# Learned estimates of DFT results for real and hypothetical materials

* VNi2/AlN(0001) interface: ML-r2SCAN with HSE06 band edges (remark: this method failed a lab check) n-type barrier height 2.9 eV
* Tl3F5 (Pnma): ML-HSE06 hybrid DFT estimated energy band gap 3.4 eV
* Na4MgF6 (C2/c): ML-r2SCAN, quasi-harmonic to first order direction-averaged linear expansion coefficient αL(300 K) computed with the r2SCAN functional 28 ppm/K
* ScPt3/Si(110) interface: ML-r2SCAN with HSE06 band edges (remark: this method failed a lab check) n-type barrier height 0.6 eV
* PbTiO3/Sr0.5Pb0.5Zr0.25Sn0.75O3 on SrTiO3(001): an ML model of a dielectric-dependent hybrid + spin-orbit coupling (remark: this method failed a lab check) band offset VBM(PbTiO3) − VBM(Sr0.5Pb0.5Zr0.25Sn0.75O3) 0.5 eV
* V2CoAl (I4/mmm), (101) face: ML-r2SCAN meta-GGA WF 4.1 eV
* C15H12CuInN2O4 (P1): ML-HSE06 hybrid DFT estimated energy band gap 2.8 eV
* N18Pd12O41 (Cm): ML-r2SCAN+U effective mass of electrons 7 m_e
* Sr3BAs3O12 (Ibca): ML-r2SCAN meta-GGA high-frequency dielectric constant 2.9
* junction between Hg0.3125Mg0.6875Se0.1875Te0.8125 and CdTe, strained to CdSe0.6875Te0.3125 (110): ML-HSE06 + spin-orbit coupling (remark: this method failed a lab check) band offset VBM(Hg0.3125Mg0.6875Se0.1875Te0.8125) − VBM(CdTe) -0.4 eV
* CuC4N2Br4Cl2 (C2/m), (20-1) surface, from the bulk band edges: ML-r2SCAN+rVV10 ionization energy 6.5 eV
* Cs5Lu10In5Si16Se4 (P2_1/m): ML-r2SCAN meta-GGA estimated energy band gap 0.0 eV
* Ti4CdSe2 (Cmcm), (130) face: ML-r2SCAN+rVV10 WF 3.8 eV
* BaLi2U2Cu2Te8 (R-3m): ML-r2SCAN, quasi-harmonic to first order direction-averaged linear expansion coefficient αL(300 K) computed with the r2SCAN functional 20 ppm/K
* Ba2TeBr2 (Pnma): ML-DD-RSH-CAM with spin-orbit coupling estimated energy band gap 3.2 eV
* orthorhombic Ru2Ge3, aluminum-on-germanium substitution: ML-r2SCAN with HSE06 band edges (remark: further charges may be stable) charge-state transition level (−1/0) referenced to the VBM 0.0 eV
* CsK2CdBr5 (I4/mcm): ML-r2SCAN+rVV10 effective mass of electrons 0.5 m_e
* La7Gd4TcCl22 (R-3): ML-r2SCAN+rVV10 mh* 6 m_e
* BL WCu2S4: ML-r2SCAN+rVV10 (remark: this method failed a lab check) separation energy per unit area 0.28 J m-2
* Pd3P/GaSb(110) interface: ML-r2SCAN meta-GGA interfacial energy 0.2 J m-2
* ordered Mg0.25Cd0.5Hg0.25Se (I-4), for T = 300 K: ML-r2SCAN+rVV10 isotope-pure lattice thermal conductivity (LTC) 1.1 W/m·K
* Sr4MgTi3O12 (Im-3m), (310) face: ML-r2SCAN meta-GGA WF 5.6 eV
* YAu3C3 (P6_3/mmc), pair of Au_Y and Y_Au antisite defects, charge: 0: ML-r2SCAN meta-GGA energy cost of swapping two nearby atoms 3.7 eV
* NaZnSnSb (P21), (210) surface: ML-r2SCAN+rVV10 surface energy γ 0.5 J m-2